Estimated by a model fitted to DFT

Crystal; Theory; Remark; Result
P42/mnm IrO2(100) on I-42d AgGaTe2(101); ML-estimated r²SCAN+rVV10; this method failed a lab check: work of separation; work per unit area to separate the interface into two free surfaces 1.5 J/m2
ScPd3(100) on ZrTe2(0001); ML-estimated r²SCAN+rVV10; -; work per unit area to separate the interface into two free surfaces 1.6 J/m2
Co2MnGa(110) on ThRh3(110); ML-estimated r²SCAN+rVV10; -; work per unit area to separate the interface into two free surfaces 4.5 J/m2
In(001) on ZnGeN2(010); ML-estimated r²SCAN+rVV10; this method failed a lab check: work of separation; work per unit area to separate the interface into two free surfaces 1.5 J/m2
CdCN2(01-12) on AlF3(01-12); ML-estimated r²SCAN+rVV10; -; work per unit area to separate the interface into two free surfaces 0.4 J/m2
Ga2Te5(100) on hexagonal CdS(10-10); ML-estimated r²SCAN+rVV10; -; work per unit area to separate the interface into two free surfaces 0.4 J/m2
Fd-3m LaNi2(110) on P63/mmc Pt2B(0001); ML-estimated r²SCAN+rVV10; -; work per unit area to separate the interface into two free surfaces 3.8 J/m2
Co2MnSi(110) on Ca3AsN(100); ML-estimated r²SCAN+rVV10; this method failed a lab check: work of separation; work per unit area to separate the interface into two free surfaces 1.4 J/m2
KPrO2(10-14) on Cu2SiSe3(010); ML-estimated r²SCAN+rVV10; -; work per unit area to separate the interface into two free surfaces 0.8 J/m2
IrGe(011) on MgS(100); ML-estimated r²SCAN+rVV10; this method failed a lab check: work of separation; work per unit area to separate the interface into two free surfaces 0.8 J/m2
Pbca ZnAs(100) on Immm K2PtS2(001); ML-estimated r²SCAN+rVV10; -; work per unit area to separate the interface into two free surfaces 0.4 J/m2
Fm-3m YH2(110) on R-3 ZnSnF6(01-12); ML-estimated r²SCAN+rVV10; this method failed a lab check: work of separation; work per unit area to separate the interface into two free surfaces 3.9 J/m2
Be(0001)/Bi2O3(010) (bismite structure) interface; ML-estimated r²SCAN+rVV10; this method failed a lab check: a work of adhesion's change between two substrates; reversible work per unit area to separate the interface into two free surfaces 1.2 J/m2
C2/m Sr2Ru3O10(100) on Fm-3m Al(100); ML-estimated r²SCAN+rVV10; -; work per unit area to separate the interface into two free surfaces 3 J/m2
Na2Te(110) on RuSb2(110); ML-estimated r²SCAN+rVV10; -; work per unit area to separate the interface into two free surfaces 0.5 J/m2
RbSmSe2(0001) on Ge2Sb2Te5(0001); ML-estimated r²SCAN+rVV10; -; work per unit area to separate the interface into two free surfaces 0.3 J/m2
LaMg(100) on Sr3Sn2O7(100); ML-estimated r²SCAN+rVV10; this method failed a lab check: work of separation; work per unit area to separate the interface into two free surfaces 1.7 J/m2
Ru(10-10) on SrF2(111); ML-estimated r²SCAN+rVV10; this method failed a lab check: work of separation; work per unit area to separate the interface into two free surfaces 0.7 J/m2
KN3(112) on SiS2(010); ML-estimated r²SCAN+rVV10; -; work per unit area to separate the interface into two free surfaces 0.2 J/m2
P2/c InTaO4(010) on P63/mmc K3As(0001); ML-estimated r²SCAN+rVV10; -; work per unit area to separate the interface into two free surfaces 0.8 J/m2
Re(0001) on RuSi(100); ML-estimated r²SCAN+rVV10; this method failed a lab check: work of separation; work per unit area to separate the interface into two free surfaces 4.7 J/m2
R-3m CdCl2(0001) on Pnma YAlO3(110); ML-estimated r²SCAN+rVV10; -; work per unit area to separate the interface into two free surfaces 0.4 J/m2
K2PtCl4(100) on TlErS2(0001); ML-estimated r²SCAN+rVV10; -; work per unit area to separate the interface into two free surfaces 0.4 J/m2
Pm-3m BaSnO3(110) on Fd-3m Co3O4(110); ML-estimated r²SCAN+rVV10; -; work per unit area to separate the interface into two free surfaces 2.6 J/m2
Cmcm ScSi(010) on Fdd2 TiP2S6(100); ML-estimated r²SCAN+rVV10; this method failed a lab check: work of separation; work per unit area to separate the interface into two free surfaces 1.4 J/m2
Cu(001) on HfSiO4(100) (zircon structure); ML-estimated r²SCAN+rVV10; this method failed a lab check: a work of adhesion's change between two substrates; reversible work per unit area to separate the interface into two free surfaces 0.9 J/m2
Be(0001) on FeAl3Si2(001); ML-estimated r²SCAN+rVV10; -; work per unit area to separate the interface into two free surfaces 2.3 J/m2
PdCoO2(0001) on LaMg3(100); ML-estimated r²SCAN+rVV10; -; work per unit area to separate the interface into two free surfaces 4.9 J/m2
Sr3SiO(010) on ScTaO4(010); ML-estimated r²SCAN+rVV10; -; work per unit area to separate the interface into two free surfaces 1.4 J/m2
Ni3Se2(10-11) on AlP(110); ML-estimated r²SCAN+rVV10; this method failed a lab check: work of separation; work per unit area to separate the interface into two free surfaces 0.8 J/m2
R-3m PtCoO2(0001) on Pnnm FeP2(001); ML-estimated r²SCAN+rVV10; this method failed a lab check: work of separation; work per unit area to separate the interface into two free surfaces 5 J/m2
Pm-3m Cu3Au(110) on P63mc GaN(11-20); ML-estimated r²SCAN+rVV10; this method failed a lab check: work of separation; work per unit area to separate the interface into two free surfaces 1.8 J/m2